Estimates for ideal, clean interfaces

Formula  Method  Remark  Work of separation [J/m²]
P63/mmc Sr(0001) on P63/mmc NiAs(10-10)  estimated r2SCAN+rVV10  -  2.3
N-terminated tungsten carbide-structured tantalum nitride (10−12)/gallium(010) interface  estimated r2SCAN+rVV10  this method has passed no lab check, and failed one on pairs that react  1.8
nickel(II) sulfide (11-20)/δ-NbN(100) stack  estimated r2SCAN+rVV10  -  1.8
aluminum(110)/MgAu(110) stack  estimated r2SCAN+rVV10  -  1.8
Fm-3m GeTe(100) on P63/mmc SrCuAs(10-10)  estimated r2SCAN+rVV10  -  1
nickel germanide (001)/aluminum fluoride (01-12) stack  estimated r2SCAN+rVV10  this method failed a lab check: work of separation  0.4
Fm-3m CeO2(111) on R-3 BiI3(0001)  estimated r2SCAN+rVV10  -  0.3
palladium monotelluride (0001)/Ag2GeS3(100) stack  estimated r2SCAN+rVV10  this method failed a lab check: work of separation  0.7
LaPd3(100)/silicon(100) stack  estimated r2SCAN+rVV10  this method failed a lab check: work of separation  3.5
InGaO3(11-20)/Ga4GeO8(001) stack  estimated r2SCAN+rVV10  -  1.4
niobium monoxide (100)/Ti4O5(100) stack  estimated r2SCAN+rVV10  -  3.2
I-42d AgGaSe2(103) on Cmcm CaSO4(001)  estimated r2SCAN+rVV10  -  0.3
tungsten monoboride (001)/diiron boride (001) stack  estimated r2SCAN+rVV10  -  6.3
yttrium indium oxide (10-10)/CaPtO3(011) stack  estimated r2SCAN+rVV10  -  1.5
nickel disilicide (111)/rubidium auride (110) stack  estimated r2SCAN+rVV10  this method failed a lab check: work of separation  1.2
PrPt2(110)/thallium fluoride (100) stack  estimated r2SCAN+rVV10  this method failed a lab check: work of separation  1.2
RbDyO2(0001)/SrGa2Te4(010) stack  estimated r2SCAN+rVV10  -  1.1
Ta5N6(0001)/nickel titanate (0001) stack  estimated r2SCAN+rVV10  this method failed a lab check: work of separation  4.5
tetragonal molybdenum dioxide (100)/BaMg2Bi2(10-11) stack  estimated r2SCAN+rVV10  this method failed a lab check: work of separation  1.1
bismuth iridate (100)/zirconium dodecaboride (100) stack  estimated r2SCAN+rVV10  -  2.7
P63/mmc Nb4AlC3(0001) on Fd-3m TiW(100) [bcc (100)]  estimated r2SCAN+rVV10  -  4
nickel monosilicide (001)/NiSi3P4(100) stack  estimated r2SCAN+rVV10  this method failed a lab check: work of separation  2.1
NbPd3(001)/CuAu3(100) stack  estimated r2SCAN+rVV10  -  4.4
hafnium(0001)/VRh3(111) stack  estimated r2SCAN+rVV10  -  5.3